Rough figures, taken from calculations and perturbed at random.

In the approximate HSE06 description of Al on Mg's site next to Sc on Mg's site in MgO (Fm-3m), the binding energy (isolated defects minus complex) for neutral defects is -0.19 eV.
The entry for a beryllium–sulfur defect pair (BeGa–SN) in GaN records the approximate HSE06 binding energy (isolated defects minus complex) for neutral defects as about 3.96 eV.
Modelling Al on C's site next to N on C's site in C (Fd-3m) with approximate HSE06, one finds that the binding energy (isolated defects minus complex) for neutral defects is about 5.23 eV.
For reference, the approximate HSE06 binding energy (isolated defects minus complex) for neutral defects for an aluminum–aluminum defect pair (AlZr–AlZr) in ordered Hf0.5Zr0.5O2 (Pc, ordered alloy) (remark: the host may rearrange around Al_Zr–Al_Zr(0)) is 1.4 eV.
Entry for a tin–vacancy defect pair (SnZn–VZn) in ZnO: approximate HSE06 binding energy (isolated defects minus complex) for neutral defects = about 5.0 eV.
Based on approximate HSE06, the binding energy (isolated defects minus complex) for neutral defects for a silicon–vacancy defect pair (SiAs–VGa) in GaAs (remark: Si_As–v_Ga(0) can rearrange into a lower defect; Si_As–v_Ga can rearrange into a lower defect; v_Ga can rearrange into a lower defect) is estimated at about 1.0 eV.
Evaluating the binding energy (isolated defects minus complex) for neutral defects for a barium–scandium defect pair (BaHf–ScHf) in monoclinic HfO2 (remark: the host may rearrange around Ba_Hf–Sc_Hf(0); the host may rearrange around Ba_Hf(0)) with approximate HSE06 gives 0.47 eV.
Approximate HSE06 predicts the binding energy (isolated defects minus complex) for neutral defects for a niobium–zinc defect pair (NbSn–ZnSn) in rutile SnO2 to be about 3.13 eV.
For reference, the approximate HSE06 binding energy (isolated defects minus complex) for neutral defects for a silicon–vacancy defect pair (SiGe–VO) in rutile GeO2 is 0.59 eV.
The approximate HSE06 data give the binding energy (isolated defects minus complex) for neutral defects for an aluminum–phosphorus defect pair (AlSi–PSi) in zircon-type HfSiO4 as 6.55 eV.
For a vacancy–hydrogen defect pair (v_{Sr}–H_{i}) in antiferrodistortive SrTiO3 (remark: sensitive to the host's soft mode; the perfect host can distort, which the reference lacks; the host may rearrange around v_Sr(0)), the binding energy (isolated defects minus complex) for neutral defects expected from approximate HSE06 is about 3.33 eV.
With the approximate HSE06 functional, the binding energy (isolated defects minus complex) for neutral defects for a tellurium–vacancy defect pair (TeAs–VAs) in AlAs (remark: Te_As–v_As can rearrange into a lower defect) works out to 1.82 eV.
The approximate HSE06 prediction for the binding energy (isolated defects minus complex) for neutral defects of an aluminum–titanium defect pair (AlMg–TiMg) in MgO is -0.1 eV.
The predicted binding energy (isolated defects minus complex) for neutral defects for a boron–vacancy defect pair (BSi–VO) in Si2N2O (Cmc2_1), using approximate HSE06, is about 3.11 eV.
For a boron–fluorine defect pair (B_{Si}–F_{i}) in α-quartz SiO2 (P3_221) (remark: B_Si–F_i(0) can rearrange into a lower defect; B_Si–F_i can rearrange into a lower defect; F_i can rearrange into a lower defect), approximate HSE06 gives the binding energy (isolated defects minus complex) for neutral defects as about 2.27 eV.
For a system consisting of an aluminum substitutional on silicon adjacent to a vanadium substitutional on silicon in 4H-SiC, the approximate HSE06 binding energy (isolated defects minus complex) for neutral defects is about 1.61 eV.
Result for an yttrium–lithium defect pair (Y_{Hf}–Li_{i}) in monoclinic HfO2 (P2_1/c), approximate HSE06 level, binding energy (isolated defects minus complex) for neutral defects: 5.39 eV.
